Compound  Functional  Result
hexagonal AcBr₃ (10-10)/cubic BaSnO₃ (100) junction  ML-r2SCAN+rVV10 with HSE06 band edges  band offset VBM(AcBr₃) − VBM(BaSnO₃) 0.3 eV
R-3m MgCN2(01-12) on Fdd2 PtF4(110)  ML-r2SCAN+rVV10 with HSE06 band edges  band offset VBM(MgCN₂) − VBM(PtF₄) 1.2 eV
TiO₂ (110) [P4₂/mnm]/orthorhombic FeSe₂ (001) junction  ML-r2SCAN+rVV10 with HSE06 band edges  band offset VBM(TiO₂) − VBM(FeSe₂) -2.3 eV
orthorhombic AgCuS (110)/cubic AlP (110) junction  ML-r2SCAN+rVV10 with HSE06 band edges  band offset VBM(AgCuS) − VBM(AlP) 0.8 eV
I4/mmm SrO2(001) on P41212 TeO2(110)  ML-r2SCAN+rVV10 with HSE06 band edges  band offset VBM(SrO₂) − VBM(TeO₂) 0.3 eV
cubic Li₂S (110)/orthorhombic YScO₃ (001) junction  ML-r2SCAN+rVV10 with HSE06 band edges  band offset VBM(Li₂S) − VBM(YScO₃) 0.5 eV
tetragonal SrHCl (001)/rhombohedral Al₂O₃ (01-12) junction  ML-r2SCAN+rVV10 with HSE06 band edges  band offset VBM(SrHCl) − VBM(Al₂O₃) 1.0 eV
Fm-3m NaF(100) on P-3m1 MgO2H2(0001)  ML-r2SCAN+rVV10 with HSE06 band edges  band offset VBM(NaF) − VBM(MgO₂H₂) -2.2 eV